Approximate values from a learned model for possibly hypothetical materials

When Ba₂Tb₄SnPtO₁₂ (Pnma) is calculated with ML-r²SCAN, the average LTC at 300 K excluding isotope scattering, from r2SCAN Boltzmann transport calculations is 3.2 W/m-K.
We ran ML-r²SCAN+rVV10 on Ca5SnSe6 (C2/m) (at 300 K) and found that its lattice thermal conductivity without isotope scattering is 5 W/m-K.
When Mg₂ZnTe₃ (Cc) is calculated with ML-r²SCAN, the average LTC at 300 K excluding isotope scattering, from r2SCAN Boltzmann transport calculations is 11 W/m-K.
When KRb₃Ti₂Te₈Au₄ (P4₂/mcm) (temperature: 300) is calculated with ML-r²SCAN+rVV10, the average LTC at 300 K excluding isotope scattering, from r2SCAN Boltzmann transport calculations is 0.3 W/m-K.